Estimated by a model fitted to DFT

I4/mmm In(001) on Pm-3m YbIn(110) by ML-estimated r2SCAN+rVV10 -> work per unit area to separate the interface into two free surfaces 1.4 J m-2
orthorhombic Sb<sub>2</sub>S<sub>3</sub>(100)/trigonal Si<sub>3</sub>N<sub>4</sub>(10-10) by ML-estimated r2SCAN+rVV10 -> work per unit area to separate the interface into two free surfaces 1.14 J m-2
Pnma Cr3C2(001) on Cmc21 Bi2SiO5(100) by ML-estimated r2SCAN+rVV10 (remark: this method failed a lab check: work of separation) -> work per unit area to separate the interface into two free surfaces 3.1 J m-2
Fm-3m Rh(110) on P-43m Cu3NbS4(110) by ML-estimated r2SCAN+rVV10 (remark: this method failed a lab check: work of separation) -> work per unit area to separate the interface into two free surfaces 2.53 J m-2
interface between Sc(0001) and CaMoO<sub>4</sub>(112) by ML-estimated r2SCAN+rVV10 (remark: this method failed a lab check: a work of adhesion's change between two substrates) -> reversible work per unit area to separate the interface into two free surfaces 2.9 J m-2
Be(0001) on Y2O3(110) (bixbyite structure) by ML-estimated r2SCAN+rVV10 (remark: this method failed a lab check: a work of adhesion's change between two substrates) -> reversible work per unit area to separate the interface into two free surfaces 1.52 J m-2
R-3m SrNiF6(10-10) on Fm-3m CaO(100) by ML-estimated r2SCAN+rVV10 -> work per unit area to separate the interface into two free surfaces 0.85 J m-2
Pnma IrSi(011) on Ibam SiS2(110) by ML-estimated r2SCAN+rVV10 (remark: this method failed a lab check: work of separation) -> work per unit area to separate the interface into two free surfaces 0.36 J m-2
Fm-3m Pt(110) on Pnma CaZrO3(100) by ML-estimated r2SCAN+rVV10 (remark: this method failed a lab check: work of separation) -> work per unit area to separate the interface into two free surfaces 1.98 J m-2
bcc Cs(100)/monoclinic Li<sub>3</sub>TaO<sub>4</sub>(001) by ML-estimated r2SCAN+rVV10 (remark: this method failed a lab check: work of separation) -> work per unit area to separate the interface into two free surfaces 0.53 J m-2
hexagonal La(0001)/tetragonal CuMnAs(100) by ML-estimated r2SCAN+rVV10 -> work per unit area to separate the interface into two free surfaces 2.55 J m-2
P-6m2 InSe(0001) on R-3m MgAl2Se4(0001) by ML-estimated r2SCAN+rVV10 -> work per unit area to separate the interface into two free surfaces 0.25 J m-2
Fm-3m Au(111) on R-3m KPrS2(0001) by ML-estimated r2SCAN+rVV10 (remark: this method failed a lab check: work of separation) -> work per unit area to separate the interface into two free surfaces 0.44 J m-2
cubic Nb<sub>3</sub>Al<sub>2</sub>C(110)/trirutile-type Bi<sub>2</sub>MgO<sub>6</sub>(110) by ML-estimated r2SCAN+rVV10 (remark: this method failed a lab check: work of separation) -> work per unit area to separate the interface into two free surfaces 7.02 J m-2
hexagonal Hf<sub>3</sub>Al<sub>3</sub>C<sub>5</sub>(0001)/cubic NiAl(111) by ML-estimated r2SCAN+rVV10 -> work per unit area to separate the interface into two free surfaces 3.28 J m-2
hexagonal V<sub>2</sub>AlC(0001)/cubic ZnTe(110) by ML-estimated r2SCAN+rVV10 (remark: this method failed a lab check: work of separation) -> work per unit area to separate the interface into two free surfaces 2.34 J m-2
cubic FeNi<sub>3</sub>(110)/tetragonal Pt<sub>2</sub>Si(112) by ML-estimated r2SCAN+rVV10 -> work per unit area to separate the interface into two free surfaces 3.59 J m-2
orthorhombic TiGe<sub>2</sub>(010)/inverse perovskite Ti<sub>3</sub>InN(100) by ML-estimated r2SCAN+rVV10 -> work per unit area to separate the interface into two free surfaces 3.05 J m-2
orthorhombic TcP<sub>3</sub>(100)/hexagonal GaS(0001) by ML-estimated r2SCAN+rVV10 -> work per unit area to separate the interface into two free surfaces 0.25 J m-2
trigonal IrGe<sub>4</sub>(0001)/orthorhombic YGe(001) by ML-estimated r2SCAN+rVV10 -> work per unit area to separate the interface into two free surfaces 2.02 J m-2
Fm-3m Mg2Sn(110) on F-43m HoAuSn(110) by ML-estimated r2SCAN+rVV10 -> work per unit area to separate the interface into two free surfaces 1.99 J m-2
orthorhombic Ir<sub>2</sub>Si(001)/cubic HfRu(111) by ML-estimated r2SCAN+rVV10 -> work per unit area to separate the interface into two free surfaces 4.79 J m-2
C11b TaNi<sub>2</sub>(001)/hexagonal Ru(10-10) by ML-estimated r2SCAN+rVV10 -> work per unit area to separate the interface into two free surfaces 5.05 J m-2
tetragonal TiAl<sub>3</sub>(101)/cubic LaN(100) by ML-estimated r2SCAN+rVV10 (remark: this method failed a lab check: work of separation) -> work per unit area to separate the interface into two free surfaces 1.98 J m-2